Surrogate-model predictions

Formula; Symmetry; Case; Functional; Binding energy (positive if they attract) (B_Hf(-1) + Re_Hf(-2) → B_Hf–Re_Hf(-3)) [eV]
HfO₂; Pca2₁; Re(Hf)-B(Hf) pair; ML-predicted hybrid DFT (HSE06); 0.21